Surrogate-model predictions

Task: estimate the surrogate HSE06 result for substitutional C on the O site complexed with substitutional N on the O site (C(O)–N(O)) in monoclinic gallium sesquioxide.
Answer: complex binding energy (isolated defects minus complex) for neutral pair from neutral constituents 1.56 eV

Q: What does ML-estimated r²SCAN give for Te(i) migration in ordered crystalline indium gallium zinc oxide (space group P2/m) (+2 charge state)?
A: The migration barrier is 1.18 eV.

Q: What does surrogate HSE06 give for Sc on Si's site next to Sc on Si's site in α-quartz SiO2 (space group P3221)?
A: The complex binding energy (isolated defects minus complex) for (Sc(Si)-Sc(Si))^- formed from Sc(Si)^- + Sc(Si)^0 is 0.68 eV.

Task: estimate the ML-predicted HSE06 result for substitutional B on the Si site complexed with substitutional C on the Si site (B(Si)–C(Si)) in beta-trisilicon tetranitride.
Answer: complex binding energy (isolated defects minus complex) for (B(Si)-C(Si))^+ formed from B(Si)^0 + C(Si)^+ 0.91 eV

Task: estimate the ML-predicted HSE06 result for substitutional Ga on the C site complexed with interstitial O (Ga(C)–O(i)) in zinc-blende carborundum.
Answer: complex binding energy (isolated defects minus complex) for Fermi energy at mid-gap 0.72 eV

Task: estimate the ML-predicted HSE06 result for substitutional Ge on the Zn site complexed with interstitial Cu (Ge(Zn)–Cu(i)) in zinc-blende ZnSe (space group F-43m) (remark: shallow levels aren't counted).
Answer: transition level ε(+/0) measured from the VBM 2.32 eV

Task: estimate the ML-HSE06 result for substitutional Mg on the Zr site complexed with substitutional Na on the Zr site (Mg(Zr)–Na(Zr)) in ordered Hf0.5Zr0.5O2 (space group Pc) (an ordered alloy).
Answer: complex binding energy (isolated defects minus complex) for neutral pair from neutral constituents 1.43 eV

Task: estimate the estimated HSE06 result for substitutional Ca on the Zn site complexed with substitutional Sn on the Zn site (Ca(Zn)–Sn(Zn)) in cubic zinc monosulfide (remark: shallow levels aren't counted).
Answer: transition level ε(2+/0) measured from the VBM 1.95 eV